Estimates, from a fitted model

# ML-estimated formation enthalpy [eV/atom]; ML-estimated bulk modulus [GPa]; ML-estimated heat conductivity [W/(m K)]; ML-estimated Young's modulus [GPa]
Sm0.03Ce0.97Te1.95 | -1.49, 59, 6.0, 71
Cs6RbZr3Cl19 | -2.32, 12.9, 0.59, 19
POH₃ | -0.59, 9.4, 2.31, 16
Mg₃Sb₁₁ | -0.18, 37.9, 2.49, 54
InRu2 (P63/mmc) | 0.10, 201, 11.8, 180
Lu₂FeP₇O₂₂ | -2.70, 59, 3.37, 90
CeSbGe | -0.89, 69, 2.00, 100
YCo3Cl9 | -1.48, 22.3, 1.35, 28
N₇Ti₅ | -1.52, 255, 7.8, 370
IInO | -1.29, 32.6, 2.81, 44
LaHf₃OF₁₃ | -4.11, 82, 1.78, 90
K₂Lu₂RuCl₁₂ | -1.98, 15.2, 0.92, 20
Sc₂Br | -1.13, 54, 3.43, 75
Bi₃TeSe₃ | -0.27, 41.2, 6.7, 50
Ho₃Al₅ | -0.53, 81, 14.3, 130
SbTe | -0.12, 38.0, 1.05, 48